Estimated by a model fitted to DFT

According to surrogate DFT (r2SCAN), migration of the Lu_Ta–Va_Ta pair in bcc tantalum in Im-3m has a migration barrier of 1.07 eV. According to ML-hybrid DFT (HSE06), a vacancy of O next to interstitial Cu in alpha-quartz GeO2 in P3121 has a pair binding energy (energy released on pairing) for Va_O[+2] + Cu_i[+1] ⇌ (Va_O-Cu_i)[+3] of -0.78 eV. At the ML-predicted hybrid DFT (HSE06) level, migration of the As_O–Va_O pair in θ-alumina in C2/m (charge state +1) shows a migration barrier of 2.7 eV. At the ML-DFT (r2SCAN) level, As migration by the vacancy mechanism in ZrO2 in P21/c (monoclinic, on O's site, paired with a vacancy of O, charge +1) shows a migration barrier of 2.6 eV.